Output of a DFT surrogate for known or invented materials

Within ML-r2SCAN meta-GGA, an YGe/β-Ga<sub>2</sub>O<sub>3</sub>(100) Schottky contact is found to have an interface energy of -4.21 J/m².

hexagonal HoFe3Ge2 [P6_3/mmc] was studied in ML-r2SCAN meta-GGA (remark: without LO-TO splitting), where its top optical phonon equals 282 cm⁻¹.

an YCu<sub>2</sub>/ZnS(001) Schottky contact was studied in ML-r2SCAN with HSE06 band edges (remark: this method failed a lab check), where its electron barrier equals 0.84 eV.

Zn vacancy migration in Cr<sub>2</sub>Zn<sub>3</sub> [Cmcm] (path: the easiest) was studied in ML-r2SCAN on a learned potential's paths, where its migration barrier equals 0.38 eV.

Within ML-r2SCAN with HSE06 band edges, an ErSb/AlN(000-1) Schottky contact (remark: this method failed a lab check; 4f levels left out) is found to have an electron barrier of 2.34 eV.

tetragonal KTi4Ta14Re16Bi4 [P4/mmm] was studied in ML-r2SCAN meta-GGA, where its plasma frequency equals 2.99 eV.

Within an ML model of the study of adsorption in HSE06+D4 (starting from r2SCAN's structures), the (0001) face of Hf<sub>3</sub>TiP<sub>4</sub> [P3m1] is found to have an adsorption energy of HCOO by HSE06+D4 of -3.85 eV.

Within ML-r2SCAN+rVV10 with HSE06 band edges, hexagonal CaP(10-10) on a cubic LaAlO<sub>3</sub>(110) substrate is found to have a valence offset (film less substrate) of 3.58 eV.

the rhombohedral Ti<sub>8</sub>C<sub>5</sub>(0001)/tetragonal AgLaOS(001) interface, coincidence cell 4 was studied in ML-r2SCAN+rVV10 with HSE06 band edges (remark: this method failed a lab check), where its electron barrier equals 0.49 eV.

Within ML-r2SCAN+rVV10, the (010) face of InAlSe<sub>3</sub> [Cc] (from the bulk band edges) is found to have an ionization potential of 5.93 eV.

the rhombohedral RbLuO<sub>2</sub>(10-14)/cubic Na<sub>2</sub>Se(111) interface, coincidence cell 3 was studied in ML-r2SCAN+rVV10 (remark: this method failed a lab check), where its work of separation equals 0.49 J/m².

the hexagonal NiSb(10-10)/cubic CaO(100) interface, coincidence cell 2 was studied in ML-r2SCAN+rVV10 (remark: this method failed a lab check), where its work of separation equals 0.41 J/m².

Ir<sub>5</sub>Ge<sub>7</sub> [I4mm] was studied in ML-r2SCAN meta-GGA, where its bulk modulus equals 179 GPa.

Al(001) on an orthorhombic perovskite-structured SrHfO<sub>3</sub>(001) substrate was studied in ML-r2SCAN+rVV10 (remark: this method failed a lab check), where its work of separation equals 1.39 J/m².

BiZn4O4 [I4/mmm] was studied in ML-r2SCAN+rVV10, where its predicted band gap equals 0.00 eV.

BiSbCl8 [Pnma] was studied in ML-DD-r2SCANH with spin-orbit coupling, where its predicted band gap equals 4.06 eV.